## hexagonal V4NiAlC2 in P-6m2
ML-DFT-r2SCAN results
bulk resistivity at room temperature: 38 μΩ·cm

## cubic CaLaMgZn in F-43m
ML-DFT-r2SCAN results
bulk modulus B: 37 GPa

## hexagonal Ga2BaPt3 in P6/mmm, (0001) face
ML-DFT-r2SCAN results
γ_surf: 1.1 J m⁻²

## Ag2BO2F in Cmcm
ML-DFT-r2SCAN results
hole mass: 2.3 m_e

## monoclinic K2Ba3Sr7La2 in P2/m
ML-DFT-r2SCAN results
plasma frequency: 1.2 eV

## amorphous Mo85Ti8Al7 oxide
ML-r²SCAN+rVV10 results
remark: a learned potential made the glass
mass density: 4.5 g cm⁻³

## monoclinic SbNa7Se20 in Cm, (100) face
ML-r²SCAN+rVV10 results
γ_surf: 0.2 J m⁻²

## tetragonal ordered Mg0.2Cd0.8S in I-4
ML-r²SCAN+rVV10 results
r2SCAN-BTE orientationally averaged lattice thermal conductivity at 300 K in the isotopically pure limit: 7 W/(m K)